Surrogate-model predictions for materials that may not exist (not first-principles results):

TiZnDy2O6 (P21/c)
functional: ML-r2SCAN+rVV10
static relative permittivity: 27.5

cubic Si(110) with an orthorhombic PtO2(010) overlayer
functional: ML-r2SCAN+rVV10 with HSE06 band edges
valence band offset (PtO2 relative to Si): -0.86 eV

SnLa2Te (P4/mmm)
functional: ML-r2SCAN+rVV10
plasma frequency: 2.10 eV

Bi5AgBa8 (I-4)
functional: ML-r2SCAN+rVV10
predicted bandgap energy: 0.85 eV

Ir3Ge2Te (P21/m), neutral germanium vacancy, under germanium-rich conditions
functional: ML-r2SCAN meta-GGA
E_f: 2.39 eV

Sn6AlLa2Sr7N4 (P4/mmm)
functional: ML-r2SCAN meta-GGA
shear modulus G: 36.4 GPa

cubic BaO(100) with a tetragonal BiOCl(001) overlayer
functional: ML-r2SCAN+rVV10 with HSE06 band edges
valence band offset (BiOCl relative to BaO): -2.97 eV

CsAt4 (P21/c)
functional: ML-r2SCAN+rVV10
hole effective mass: 1.28 m₀